Estimates, from a fitted model

For each compound: ML-estimated band gap [electronvolts]; ML-estimated enthalpy of formation [eV/atom]; ML-estimated Debye characteristic temperature [K]; ML-estimated highest phonon frequency [cm⁻¹]
Ag2Cr2.85Sc0.15SbS8 0.93, -0.64, 270, 390
monoclinic KPrSnSe4 (space group P21, no. 4) 1.96, -1.31, 170, 246
TeW3O7I6 1.30, -1.23, 160, 872
Fe0.1Al4Bi1.9O9 3.00, -2.69, 490, 943
BaMgS2 3.83, -2.05, 300, 342
La6YbEr3Lu2O18 3.80, -3.84, 390, 652
CdSn0.96Ge0.04Sb2 0.10, -0.05, 200, 200
rhombohedral K2GeWO6 (space group R3, no. 146) 3.85, -2.21, 350, 956
V0.64As0.36AuO4 2.17, -1.21, 230, 939
K6Ta1.96Nb2.04S22 1.94, -0.99, 210, 513
AlIn0.04Ga0.96CuS3.5 2.77, -1.00, 340, 452
Cs0.3Li0.7Pb2Cl5 4.34, -1.46, 150, 274
CsBi2Br7 2.59, -1.03, 110, 184
InSb0.39P0.61 0.63, -0.25, 250, 314
RbInTe1.25S0.75 2.19, -0.91, 150, 311
Sc3W0.97Te0.03Cl3O6 3.79, -2.95, 330, 870
Y2HfTe5 0.32, -1.36, 210, 190
Cs2.92K0.08CoCl5 3.89, -1.93, 150, 270
K7Re3TlCl18I4 1.72, -1.36, 140, 344
lutetium sesquiselenide 2.41, -2.02, 220, 199
P0.03Si0.97 1.12, -0.05, 600, 541
CuSbSO 1.48, -0.74, 300, 524
BaCu2P8GeS24 2.24, -0.46, 240, 610
Ba0.79Eu0.21ZrO3 3.48, -3.68, 490, 715
NiPSNI0.0388Br0.0012 1.62, -0.28, 320, 1126
La4Ge3Se6O6 2.46, -2.26, 260, 666
CuTiS2 0.79, -1.11, 340, 398
Si0.6Ti0.4O2 3.89, -3.17, 670, 1117
Na4Ti2Mn7SnO20 1.59, -2.25, 550, 718
Ag4SnTe3 0.47, -0.16, 140, 149
FeNiN6 2.25, 0.49, 410, 1666
Ba2Eu(BO3)2 2.94, -3.15, 320, 1194